Estimates for ideal, clean interfaces

Calculations on the orthorhombic PtSi(011)/fcc Ni(111) interface with ML-predicted r2SCAN+rVV10 yield a work of separation W$_{sep}$ of 3.5 J m⁻².

With ML-predicted r2SCAN+rVV10, we obtain for Pm-3m ScPt(110) on Pa-3 CuS2(110) a work of separation W$_{sep}$ of 3 J m⁻².

Calculations on the hexagonal Hf$_5$Si$_3$(0001)/cubic YSe(100) interface with ML-predicted r2SCAN+rVV10 yield a work of separation W$_{sep}$ of 1.9 J m⁻².

Calculations on P63/mmc Zr(0001) on P-6m2 MoC(11-20) with ML-predicted r2SCAN+rVV10 yield a work of separation W$_{sep}$ of 4.8 J m⁻².

With ML-predicted r2SCAN+rVV10, we obtain for the rock-salt KH(110)/perovskite GdScO$_3$(001) interface a work of separation W$_{sep}$ of 0.9 J m⁻².

Calculations on a V(110)/NiSi(210) (MnP structure) stack with ML-predicted r2SCAN+rVV10 (remark: this method has passed no lab check, and failed one on pairs that react) yield a work of separation W$_{sep}$ of 4.4 J m⁻².

Calculations on the α-Pt$_2$Si(112)/marcasite-type OsSb$_2$(110) interface with ML-predicted r2SCAN+rVV10 (remark: this method failed a lab check: work of separation) yield a work of separation W$_{sep}$ of 1.7 J m⁻².

With ML-predicted r2SCAN+rVV10, we obtain for the orthorhombic Ni$_2$Ge(001)/hexagonal TlInS$_2$(0001) interface (remark: this method failed a lab check: work of separation) a work of separation W$_{sep}$ of 1.2 J m⁻².

Calculations on the rhombohedral La$_2$GeI$_2$(0001)/cubic GaAs(110) interface with ML-predicted r2SCAN+rVV10 yield a work of separation W$_{sep}$ of 0.2 J m⁻².

With ML-predicted r2SCAN+rVV10, we obtain for the MAX-phase Ti$_2$GaN(0001)/tetragonal PtS(101) interface (remark: this method failed a lab check: work of separation) a work of separation W$_{sep}$ of 4 J m⁻².

Calculations on the AlB2-type YbSi$_2$(10-11)/tetragonal ZnSiAs$_2$(110) interface with ML-predicted r2SCAN+rVV10 (remark: this method failed a lab check: work of separation) yield a work of separation W$_{sep}$ of 1.3 J m⁻².

With ML-predicted r2SCAN+rVV10, we obtain for F-43m InP(110) on R-3c Al2O3(0001) a work of separation W$_{sep}$ of 0.8 J m⁻².

With ML-predicted r2SCAN+rVV10, we obtain for the hexagonal VB$_2$(10-11)/cubic TbHg(111) interface a work of separation W$_{sep}$ of 2.7 J m⁻².

Calculations on R-3m CuGaO2(01-12) on C2/m BaBiO3(111) with ML-predicted r2SCAN+rVV10 yield a work of separation W$_{sep}$ of 1.1 J m⁻².

Calculations on an Ag(001)/Ta$_2$O$_5$(110) (B-type pentoxide structure) stack with ML-predicted r2SCAN+rVV10 (remark: this method failed a lab check: a work of adhesion's change between two substrates) yield a work of separation W$_{sep}$ of 0.8 J m⁻².

Calculations on the tetragonal Nb$_3$Si(100)/hexagonal Zr(10-10) interface with ML-predicted r2SCAN+rVV10 yield a work of separation W$_{sep}$ of 4.2 J m⁻².

With ML-predicted r2SCAN+rVV10, we obtain for the tetragonal Zr$_5$Te$_4$(110)/tetragonal LuVO$_4$(110) interface (remark: this method failed a lab check: work of separation) a work of separation W$_{sep}$ of 0.8 J m⁻².

Calculations on the 1T'-MoTe$_2$(001)/rhombohedral NaInSe$_2$(01-12) interface with ML-predicted r2SCAN+rVV10 (remark: this method failed a lab check: work of separation) yield a work of separation W$_{sep}$ of 0.2 J m⁻².

Calculations on the orthorhombic Nb$_2$B$_3$(010)/cubic V$_3$Si(110) interface with ML-predicted r2SCAN+rVV10 yield a work of separation W$_{sep}$ of 4.8 J m⁻².

With ML-predicted r2SCAN+rVV10, we obtain for the hexagonal Pr(0001)/cubic SrCl$_2$(111) interface (remark: this method failed a lab check: work of separation) a work of separation W$_{sep}$ of 0.5 J m⁻².

Calculations on Pm-3m LaMg(110) on Pm-3m PrHg(110) with ML-predicted r2SCAN+rVV10 yield a work of separation W$_{sep}$ of 1.9 J m⁻².

Calculations on the tetragonal HfH$_2$(101)/perovskite CaSnO$_3$(010) interface with ML-predicted r2SCAN+rVV10 (remark: this method failed a lab check: work of separation) yield a work of separation W$_{sep}$ of 2.4 J m⁻².

With ML-predicted r2SCAN+rVV10, we obtain for the hexagonal LaZn$_5$(11-21)/tetragonal MgF$_2$(110) interface (remark: this method failed a lab check: work of separation) a work of separation W$_{sep}$ of 0.7 J m⁻².

Calculations on a Pd(001)/IrSi(011) (MnP structure) stack with ML-predicted r2SCAN+rVV10 (remark: this method has passed no lab check, and failed one on pairs that react) yield a work of separation W$_{sep}$ of 3.7 J m⁻².

With ML-predicted r2SCAN+rVV10, we obtain for the CsCl-type TbZn(110)/cubic TbHg(111) interface a work of separation W$_{sep}$ of 2 J m⁻².

Calculations on the fcc Au(111)/cubic SrMg(111) interface with ML-predicted r2SCAN+rVV10 yield a work of separation W$_{sep}$ of 2.5 J m⁻².

Calculations on the L12 CuAu$_3$(110)/MoSi2-type OsAl$_2$(110) interface with ML-predicted r2SCAN+rVV10 (remark: this method failed a lab check: work of separation) yield a work of separation W$_{sep}$ of 2.8 J m⁻².

Calculations on the hexagonal Zr(10-10)/L21 Co$_2$FeAl(111) interface with ML-predicted r2SCAN+rVV10 yield a work of separation W$_{sep}$ of 4.6 J m⁻².

Calculations on the bcc Li(100)/tetragonal ZrSiS(001) interface with ML-predicted r2SCAN+rVV10 yield a work of separation W$_{sep}$ of 1.3 J m⁻².

With ML-predicted r2SCAN+rVV10, we obtain for the 1T-PtTe$_2$(0001)/AlB2-type YSi$_2$(10-10) interface a work of separation W$_{sep}$ of 0.5 J m⁻².

With ML-predicted r2SCAN+rVV10, we obtain for the hexagonal Zn(0001)/hexagonal Co(0001) interface a work of separation W$_{sep}$ of 2.9 J m⁻².

With ML-predicted r2SCAN+rVV10, we obtain for the rutile CoF$_2$(101)/rhombohedral Al$_2$O$_3$(0001) interface a work of separation W$_{sep}$ of 0.9 J m⁻².